# Surrogate-model predictions

We ran ML-r2SCAN+rVV10 on Fr₆Se₂O (space group I4/mmm) and found that its shear modulus μ is 6.0 GPa.

We ran ML-r2SCAN on Nb₃Ga₄CuTe₄ (space group P4/mmm) and found that its shear modulus μ is 28.2 GPa.